Machine-learning estimates, not calculations

| Formula | Symmetry | Case | Theory | Remark | Result |
|---|---|---|---|---|---|
| θ-Al2O3 | C2/m, monoclinic | arsenic interstitial migration, 5+ charge state | ML-predicted HSE | - | migration barrier 2.2 eV |
| wurtzite AlN | - | germanium–nickel complex (Ge(Al)–Ni(Al)) | ML-predicted HSE | - | binding energy (positive if they attract) (between neutral defects) 4.32 eV |
| monoclinic HfO2 | - | vacancy–copper complex (Vac(O)–Cu(i)) | estimated HSE | shallow levels aren't counted | transition level below conduction band (0/-1) 0.76 eV |
| α-quartz GeO2 | P3_121, trigonal | hydrogen interstitial migration, 1- charge state | ML-r²SCAN | - | migration barrier 0.88 eV |
| monoclinic ZrO2 | - | lithium–chromium complex (Li(Zr)–Cr(i)) | ML-predicted HSE | shallow levels aren't counted | transition level above valence band (+3/+2) 0.42 eV |
| diamond (C) | - | pair made of a substitutional aluminum dopant and a vanadium interstitial | ML-predicted HSE | shallow levels aren't counted | transition level above valence band (+2/+1) 0.13 eV |
| bcc Mo | Im-3m, cubic | vacancy-mediated bromine diffusion on the molybdenum sublattice | estimated r²SCAN | - | migration barrier 1.48 eV |
| zinc-blende GaAs | F-43m, cubic | manganese–hydrogen complex (Mn(Ga)–H(i)) | ML-predicted HSE | - | binding energy (positive if they attract) (Mn_Ga(0) + H_i(+1) → Mn_Ga–H_i(+1)) 0.55 eV |